Predictions of a model fitted to DFT (not calculations):

We ran ML-r²SCAN with HSE06 band edges on TiTe on 3C-SiC(001) (remark: this method failed a lab check) and found that its n-type Schottky barrier height is 0.14 eV.
We ran ML-DFT-r2SCAN on a neutral copper monovacancy in Cd₈Cu₄Te₉O₃ (P6̄c2, No. 188) (Cu-rich) and found that its ΔEf is 0.66 eV.
We ran ML-r²SCAN+rVV10 on the GeSb₂Te₄ homobilayer (remark: this method failed a lab check) and found that its work of separation is 0.328 J m-2.
When the (001) surface of Ba₅CeO₆ (C2/m, No. 12) is calculated with ML-DFT-r2SCAN, the workfunction is 2.61 eV.
When NiZn6Si2 (P-62m) is calculated with ML-DFT-r2SCAN, the estimated bandgap is 0.00 eV.
When the (010) surface of Hf₂ZrO₆ (Pca2₁, No. 29) (from the bulk band edges) is calculated with ML-DFT-HSE06, the E_vac − E_VBM is 8.64 eV.
We ran ML-r²SCAN+rVV10 with HSE06 band edges on Fm-3m LaS(100) on R3m RbIO3(11-20), fit 2 (remark: this method failed a lab check) and found that its n-type Schottky barrier height is 0.79 eV.
We ran ML-r²SCAN+rVV10 on the (110) surface of Hg₂TeCl₂ (I4̄2d, No. 122) and found that its E_surf is 0.25 J m-2.
We ran ML-r²SCAN+rVV10 with HSE06 band edges on monolayer BiOBr on PdBi2 (remark: this method failed a lab check) and found that its n-type Schottky barrier height is -0.44 eV.
We ran ML-r²SCAN+rVV10 on CsNaKH₃ (P2₁/m, No. 11) and found that its CBM effective mass is 0.61 m_0.
We ran ML-r²SCAN+rVV10 on non-crystalline Te-Si-Ti (37 at.% Si and 5 at.% Ti, balance Te) (remark: a learned potential made the glass) and found that its mass density is 4.25 g/cm3.
We ran ML-DFT-r2SCAN on non-crystalline Ta₁₉Y₁₀.₇Si₄.₈O₅₀.₅N₁₅.₁ (remark: a learned potential made the glass) and found that its energy of formation per atom is -2.69 eV atom⁻¹.
We ran ML-DFT-r2SCAN on the (101) surface of Fe₂Pd₃CuGa₆ (P4/mmm, No. 123) and found that its E_surf is 1.21 J m-2.
When an In₀.₂₅Ga₀.₇₅As₀.₆₈₇₅Sb₀.₃₁₂₅/GaSb₀.₄₃₇₅As₀.₅₆₂₅ heterostructure, (110) orientation, at the in-plane lattice constant of InAs₀.₉₃₇₅Sb₀.₀₆₂₅ is calculated with ML-HSE06 + SOC (remark: this method failed a lab check), the valence band discontinuity ΔEv (positive if higher in the first layer) is -0.06 eV.
When antisite phosphorus on the zinc sublattice in KZnGaP₂ (I4̄m2, No. 119) is calculated with ML-r²SCAN+rVV10 with HSE06 band edges (remark: further charges may be stable), the (1+/0) CTL above the VBM is 0.85 eV.
We ran ML-DFT-r2SCAN on YbCuF6 (R3) and found that its hole mass is 17.3 m_0.
We ran ML-r²SCAN+rVV10 with HSE06 band edges on I-4 ZnAl2Se4(100) on Pnnm InS(100) and found that its valence band discontinuity ΔEv (positive if higher in the film) is 0.19 eV.
When ordered MnSnMo₀.₅W₀.₅O₆ (C2/m, No. 12) is calculated with ML-r²SCAN+U, the modulus of rigidity (G) is 69 GPa.
When CaCoRu₂C (P4/mmm, No. 123) is calculated with ML-DFT-r2SCAN, the plasma energy ħω_p is 3.40 eV.
We ran ML-r²SCAN+rVV10 on amorphous B49N40H6C5 at 2.497 g/cm³ (remark: a learned potential made the glass) and found that its ΔE_form is -0.71 eV atom⁻¹.
We ran ML-DFT-r2SCAN on Gd₈Ga₇BO₂₄ (P1̄, No. 2) and found that its bulk modulus K is 188 GPa.
When Al0.875Ga0.125As0.9375Sb0.0625/GaAs on AlAs(110) is calculated with ML-HSE06 + SOC (remark: this method failed a lab check), the valence band discontinuity ΔEv (positive if higher in the first layer) is -0.37 eV.
We ran ML-DFT-r2SCAN on Tl₂Np₂ZrSe₆ (P3m1, No. 156) and found that its electronic part of the relative permittivity at the r²SCAN level is 9.9.
When Tm₂O₂(CN₂) (P3̄m1, No. 164) is calculated with ML-DFT-r2SCAN, the static relative permittivity is 10.6.
When non-crystalline La-N-O (11 at.% N and 7 at.% O, balance La, 2.374 g/cm3) is calculated with ML-DFT-r2SCAN (remark: a learned potential made the glass), the low-frequency dielectric constant is 18.3.
We ran ML-DFT-r2SCAN on Cs₅ReO₆ (C2/m, No. 12) and found that its formation energy from the elements is -1.77 eV atom⁻¹.
When the (203̄) surface of C₁₃H₁₂HgN₈ (P1̄, No. 2) (from the bulk band edges) is calculated with ML-DFT-HSE06, the E_vac − E_VBM is 6.67 eV.
We ran ML-r²SCAN+rVV10 on bilayer Sr2FeO3Br (remark: this method failed a lab check) and found that its work of separation is 0.324 J m-2.
When LiAg₇Rh₈S₁₆ (Cm, No. 8) is calculated with ML-r²SCAN+rVV10, the estimated bandgap is 0.63 eV.
We ran ML-DFT-r2SCAN on non-crystalline Sn-In-Si-Zr-O (cation ratio Sn:In:Si:Zr = 47:30:18:5) (remark: a learned potential made the glass) and found that its low-frequency dielectric constant is 13.4.
When the (101̄) surface of CdGeMoO₆ (P2₁, No. 4) is calculated with ML-r²SCAN+U, the E_surf is 0.79 J m-2.
When Sr₂Pb₃ (P4/mbm, No. 127) is calculated with ML-DFT-r2SCAN, the intrinsic resistivity at 300 K is 71 micro-ohm cm.